Surrogate-model predictions for real and hypothetical materials (not first-principles results):

trigonal Na2BaFe4As4 in #157; ML-r2SCAN; elastic shear modulus 25.7 GPa
amorphous Se73P16Zn11 oxide; ML-r²SCAN with HSE06's shift (remark: a learned potential made the glass; this method failed a lab check); predicted Tauc-plot optical bandgap 4.45 eV
amorphous 76SiO2-24TiO2 (mol%); an ML model of a learned potential; ρ_mass 2.42 g/cc
ZnO(10-10)–Ni2In3 interface; ML-r²SCAN with HSE06 band edges (remark: this method failed a lab check); barrier height ΦBn 0.07 eV
hexagonal Nb2Sc3V in #194, (0001) surface; ML-r2SCAN; E_ads(F) from r2SCAN -3.15 eV
amorphous As20Mg10Te55Se15; ML-r²SCAN+rVV10 (remark: a learned potential made the glass); E_form -0.08 eV/atom
tetragonal MoNi12Ga3 in #123; ML-r2SCAN; predicted bandgap energy 0.00 eV
monoclinic SI2O6 in #15, N_O center; ML-HSE06 (remark: further charges may be stable); E(0/-) - E_VBM 1.30 eV
hexagonal SiTe2 in #194; ML-r²SCAN+D4, from the Fermi surface; mean plasma frequency 2.73 eV
trigonal B2P2O7F2 in #143; ML-r2SCAN (remark: without LO-TO splitting); ω_max(Γ) 1295 cm-1
monoclinic ZrGeSeS3 in #6; ML-HSE06; E_form -1.03 eV/atom
Y27CrZr17 in P21/m; ML-r2SCAN; elastic shear modulus 29.9 GPa
Si(001)–HfGe2 interface, with Be segregated at the interface; ML-r2SCAN; interfacial energy σ 0.79 J/m2
bilayer MnBi2Se4; ML-r²SCAN+rVV10 (remark: this method failed a lab check); energy per unit area required to separate the layers 0.296 J/m2
amorphous 84Nb2O5-16Y2O3 (mol%); ML-r²SCAN+rVV10 (remark: a learned potential made the glass); E_form -3.00 eV/atom
trigonal Al2RuO6 in #162; ML-HSE06; predicted bandgap energy 0.00 eV
a-Ti0.8Sr0.2O1.8–GaN interface; ML-r²SCAN with hybrid band edges (remark: a learned potential made the glass; this method failed a lab check); conduction band offset (barrier for electrons) 0.96 eV
monoclinic CaPt3Al6 in #11; ML-r2SCAN; plasma energy ħω_p 4.08 eV
trigonal Mg8Be3Al9Si2 in #162; ML-r2SCAN; bulk elastic modulus 67 GPa
triclinic RbLiTe in #2, (1-10) surface; ML-r²SCAN+rVV10; ionization potential (IP) 3.91 eV
amorphous 43HfO2-42ZnO-15SiO2 (mol%); ML-r²SCAN+rVV10 (remark: a learned potential made the glass); mass density ρm 7.03 g/cc
amorphous SiO2/HfO2 gate stack with 75% Nd–25% Mg oxide dipole layer; ML-r2SCAN (remark: a learned potential made the glass; this method failed a lab check; the HfO2 is largely crystalline); threshold voltage shift -0.543 V
Sc3As3PdPbO11 in Cmmm; ML-r²SCAN+rVV10; conduction-band effective mass 1.51 mₑ
ScNbO4 in C2/m, (20-1) surface; ML-r2SCAN; ionization potential (IP) 6.89 eV